Estimates for ideal, clean interfaces

We ran estimated r²SCAN+rVV10 on tetragonal LaCuOS(101)/zircon-type ZrSiO4(110) and found that its work of separation is 0.8 J/m². We ran estimated r²SCAN+rVV10 on P4/mmm NbIr(100) on P4/mmm TaRu(101) and found that its work of separation is 5.1 J/m². We ran estimated r²SCAN+rVV10 on D0a Cu3Al(001)/hexagonal perovskite Ba5Ta4O15(0001) (remark: this method failed a lab check: work of separation) and found that its work of separation is 0.5 J/m². We ran estimated r²SCAN+rVV10 on face-centered cubic Al(111)/cubic CsPbF3(110) (remark: this method failed a lab check: work of separation) and found that its work of separation is 0.7 J/m².